Values estimated by a neural network for known or invented materials

formula  space group  theory  E_coh per atom [eV per atom]
Ir₂Si₅Mn  I4/mmm  ML-r²SCAN  5.4
BeIn₂SiP₄  I4̄2m  ML-r²SCAN  3.7
Ca₂YSc  P4mm  ML-r²SCAN  3.0
LaPb₂Y₇Bi₆Te₂₄  R3m  ML-r2SCAN+rVV10  3.8